Every entry in this file is a machine-learned estimate of what the listed functional would return, not a calculated or measured result. Some random noise has been added.

Result for Se substituting for Ge at the junction of Ca5Si3 and germanium(111) (remark: an idealized interface), estimated r2SCAN level, segregation energy: -2.19 eV.
Estimated r2SCAN+rVV10 predicts the relaxed separation work for rhodium(001) on lanthanum phosphate (010) with 4.6e14 H atoms per square centimetre trapped beneath the film (remark: this method failed a lab check: a work of adhesion's change between two substrates) to be about 0.6 J m-2.
Next is lanthanum monosilicide on SiGe(100) with interstitial B at the interface (remark: an idealized interface), where estimated r2SCAN puts the segregation energy (energy change on moving the dopant from inside the semiconductor to its most stable interface site) at about -3.8 eV.
Next is substitutional B on the W site in the first coordination shell of a single Na adatom in single-layer tungsten disulfide, where estimated HSE06 puts the binding energy (separated minus paired, all defects neutral) at about 2.38 eV.
For the relaxed interfacial work of separation for an interface holding 5.8e14 atoms/cm² of N between iridium(111) and molybdenum diboride (01-12) (remark: not checked against measurements), the estimated r2SCAN value is 2.1 J m-2.
Checked the estimated HSE06 binding energy of the complex (energy released on pairing) for neutral defects for the (Ge_{B}–Pt_{i}) defect complex in boron nitride (F-43m) and got about 2.1 eV.
[estimated r2SCAN] The segregation energy per atom (most stable interface position minus a position inside the semiconductor) for interstitial Ru at the interface between IrSn (relaxed from COD 1522618) and germanium(100) (remark: an idealized interface) is -1.9 eV.
For reference, the estimated HSE06 cluster binding energy (isolated neutral vacancy and dopants minus the neutral cluster) for the vacancy-dopant cluster In4V in α-Ge is about 4.3 eV.
The estimated HSE06 number for the binding energy E$_b$ (isolated defects minus complex) for neutral defects of N$_{i}$–Sc$_{i}$ in alpha-Al$_2$O$_3$ is 6.27 eV.
Next is palladium(111) on baddeleyite-structured zirconia(111) with 0.33 ML of Mg where the two meet (remark: not checked against measurements), where estimated r2SCAN puts the relaxed separation work at 1.3 J m-2.
Within the estimated HSE06 approximation, the complex binding energy (neutral pair from neutral constituents, energy cost of separating the pair) for the carbon–zirconium complex (C<sub>S</sub>–Zr<sub>i</sub>) in 2H-molybdenum disulfide takes the value about 3.05 eV.
According to estimated HSE06, the binding energy (positive if they attract) (between neutral defects) for Cu on Mo's site next to N on S's site in 2H-MoS2 (P63/mmc) equals 0.68 eV.
For calcium(111) deposited over 2.9e14 atoms/cm² of Cr on N-terminated ditantalum nitride (11-21) (remark: not checked against measurements), we find the estimated r2SCAN work of adhesion (energy per area to part the interface into relaxed surfaces, leaving the impurity where the energy is lower) to be 1.80 J m-2.
For the P-N pair (P_O–N_i) in beta-Ga2O3, estimated HSE06 gives the E_bind (positive means attraction) for neutral pair from neutral constituents as about 3.0 eV.
